{"formula": "Li₅IrO₅", "sg": "P2₁/c", "xc": "ML-r2SCAN", "phonon free energy F_ph(1000 K) [meV atom⁻¹]": -170}
{"formula": "La₂FSe", "sg": "I4̄2d", "xc": "ML-r2SCAN", "phonon free energy F_ph(1000 K) [meV atom⁻¹]": -449}
{"formula": "Zn₂Pt₂N₆", "sg": "P4₂/mnm", "xc": "ML-r²SCAN+rVV10", "phonon free energy F_ph(1000 K) [meV atom⁻¹]": -226}
{"formula": "Zr₆S", "sg": "P3̄1c", "xc": "ML-r2SCAN", "phonon free energy F_ph(1000 K) [meV atom⁻¹]": -398}
{"formula": "Na₂Ti₃F₈", "sg": "C2/m", "xc": "ML-r²SCAN+U", "phonon free energy F_ph(1000 K) [meV atom⁻¹]": -290}
{"formula": "GdZn₃₁Ag₂Pd₂₇", "sg": "I4̄2m", "xc": "ML-r2SCAN", "phonon free energy F_ph(1000 K) [meV atom⁻¹]": -440}
{"formula": "AgAlCl4", "sg": "P21/c", "xc": "ML-r2SCAN", "phonon free energy F_ph(1000 K) [meV atom⁻¹]": -446}
{"formula": "SrGe2O5", "sg": "P-1", "xc": "ML-r2SCAN", "phonon free energy F_ph(1000 K) [meV atom⁻¹]": -198}
{"formula": "Ra₆Be₃Zn₅B₁₈O₄₀", "sg": "R3̄c", "xc": "ML-r2SCAN", "phonon free energy F_ph(1000 K) [meV atom⁻¹]": -137}
{"formula": "Ti₂Co₁₁Os₆", "sg": "Fm3̄m", "xc": "ML-r2SCAN", "phonon free energy F_ph(1000 K) [meV atom⁻¹]": -359}
{"formula": "Ca₂Cr₂O₅", "sg": "Ima2", "xc": "ML-r2SCAN", "phonon free energy F_ph(1000 K) [meV atom⁻¹]": -216}
{"formula": "Y16Bi15MnO48", "sg": "P1", "xc": "ML-r2SCAN", "phonon free energy F_ph(1000 K) [meV atom⁻¹]": -286}
{"formula": "La₂H₁₀As₂Cl₂O₄", "sg": "C2/c", "xc": "ML-r²SCAN+rVV10", "phonon free energy F_ph(1000 K) [meV atom⁻¹]": -94}
{"formula": "ZnTaSbGe", "sg": "R3m", "xc": "ML-r²SCAN+rVV10", "phonon free energy F_ph(1000 K) [meV atom⁻¹]": -427}
{"formula": "Sr₃TeSe₂", "sg": "P3̄m1", "xc": "ML-r²SCAN+rVV10", "phonon free energy F_ph(1000 K) [meV atom⁻¹]": -485}
{"formula": "K₃GeF₆", "sg": "P4₂/n", "xc": "ML-r2SCAN", "phonon free energy F_ph(1000 K) [meV atom⁻¹]": -367}
{"formula": "Ta2AlIrF16", "sg": "P-1", "xc": "ML-r²SCAN+rVV10", "phonon free energy F_ph(1000 K) [meV atom⁻¹]": -258}
{"formula": "BaCu(SeO3)2", "sg": "C2/c", "xc": "ML-r2SCAN", "phonon free energy F_ph(1000 K) [meV atom⁻¹]": -278}
{"formula": "Hf₃AuN", "sg": "Cmcm", "xc": "ML-r2SCAN", "phonon free energy F_ph(1000 K) [meV atom⁻¹]": -396}
{"formula": "CuTaF6", "sg": "P312", "xc": "ML-r2SCAN", "phonon free energy F_ph(1000 K) [meV atom⁻¹]": -343}
{"formula": "Tm₄Mo₄BrCl₃O₁₆", "sg": "P1̄", "xc": "ML-r2SCAN", "phonon free energy F_ph(1000 K) [meV atom⁻¹]": -264}
{"formula": "HfMoF₆", "sg": "R3̄", "xc": "ML-r²SCAN+U", "phonon free energy F_ph(1000 K) [meV atom⁻¹]": -317}
{"formula": "Bi₂Te₂Se", "sg": "R3m", "xc": "ML-r²SCAN+rVV10", "phonon free energy F_ph(1000 K) [meV atom⁻¹]": -564}
{"formula": "Ho2Pd(SO4)2(TeO3)2", "sg": "P-1", "xc": "ML-r2SCAN", "phonon free energy F_ph(1000 K) [meV atom⁻¹]": -206}